Estimated by a model fitted to DFT

ML-predicted r2SCAN+rVV10 predicts that Fm-3m Ag(100) on I41/amd Mo2N(001) has an interface separation energy of 2.2 J/m2.

ML-predicted r2SCAN+rVV10 predicts that ErMg(111) [Pm-3m] on top of SrCN₂(11-20) [R-3m] (remark: this method failed a lab check: work of separation) has an interface separation energy of 1.3 J/m2.

ML-predicted r2SCAN+rVV10 predicts that ScSi(111) [Cmcm] on top of HfB₂(0001) [P6/mmm] has an interface separation energy of 3.8 J/m2.

ML-predicted r2SCAN+rVV10 gives Sn(100) [I4₁/amd] on top of Na₂O(111) [Fm-3m] (remark: this method failed a lab check: work of separation) an interface separation energy of 0.4 J/m2.

ML-predicted r2SCAN+rVV10 gives Na(110) deposited on fluorite-structured ThO₂(111) (remark: this method failed a lab check: a work of adhesion's change between two substrates) a work of interfacial separation per unit area of 0.4 J/m2.

ML-predicted r2SCAN+rVV10 gives P4/mmm CuAu(001) on R-3 Y6WO12(11-20) (remark: this method failed a lab check: work of separation) an interface separation energy of 1.4 J/m2.

ML-predicted r2SCAN+rVV10 predicts that PdSi(011) [Pnma] on top of Hf₃Si₂(100) [P4/mbm] has an interface separation energy of 3.4 J/m2.

ML-predicted r2SCAN+rVV10 gives ScB₂(10-11) [P6/mmm] on top of TiC(100) [Fm-3m] an interface separation energy of 2.9 J/m2.

ML-predicted r2SCAN+rVV10 predicts that Rh(001) deposited on Sn-terminated 211 MAX-structured Zr₂SnC(0001) (remark: this method has passed no lab check, and failed one on pairs that react) has a work of interfacial separation per unit area of 4 J/m2.

ML-predicted r2SCAN+rVV10 gives C2/m Ni3Sn4(100) on I4/mmm TiAl3(112) an interface separation energy of 3 J/m2.

ML-predicted r2SCAN+rVV10 gives Cu₃Au(111) [Pm-3m] on top of PtIn₂(110) [Fm-3m] an interface separation energy of 2.3 J/m2.

ML-predicted r2SCAN+rVV10 predicts that La(0001) [P6₃/mmc] on top of MoO₂(10-1) [P2₁/c] has an interface separation energy of 3.2 J/m2.